# ML estimates for known or invented materials

Calculations on SGe3 (P-4m2) with ML-r²SCAN yield an αV/3 at room temperature of 8 ppm/K.
With ML-r2SCAN+U, we obtain for La2NiTiO6 (P2_1/m) a shear modulus of 80 GPa.
Calculations on CsRbWSe4 (Pbca) with ML-r2SCAN+rVV10 yield a hole effective mass mp* of 1.5 m_0.
With ML-r2SCAN+rVV10, we obtain for Cu2MnSiTeSe3 (Cm) an isotropic average of the lattice thermal conductivity tensor at room temperature without isotopic disorder (phonon Boltzmann equation, r2SCAN meta-GGA) of 4 W m⁻¹ K⁻¹.
With ML-r²SCAN, we obtain for Ti65Nb23Co12 metallic glass (remark: a learned potential made the glass) a formation energy E_f of 0.1 eV per atom.
Calculations on bilayer MgTl2Te4 with ML-r2SCAN+rVV10 (remark: this method failed a lab check) yield an ideal work of separation of 0.29 J/m^2.
Calculations on the (111) surface of Rb2PdCl6 (Fm-3m) (from the bulk band edges) with ML-r2SCAN+rVV10 yield an IP of 7.0 eV.
With ML-r²SCAN, we obtain for Mn2VAg2TePbS6 (Pmn2_1) a bulk modulus B0 of 42 GPa.
Calculations on a (0001)-oriented HgMg6O7 surface (P-3m1) with ML-r2SCAN+U yield an E_surf of 1.0 J/m^2.
With ML-r²SCAN, we obtain for the (111) surface of Y4Be2Cu9Ni4Rh8 (Amm2) an E_surf of 1.9 J/m^2.
Calculations on Ca2NiZn (R3m) with ML-r²SCAN yield a bulk resistivity at room temperature of 13 uOhm cm.
With ML-r²SCAN, we obtain for HfSe2S (I4/m) (temperature: 300) an isotropic average of the lattice thermal conductivity tensor at room temperature without isotopic disorder (phonon Boltzmann equation, r2SCAN meta-GGA) of 2.6 W m⁻¹ K⁻¹.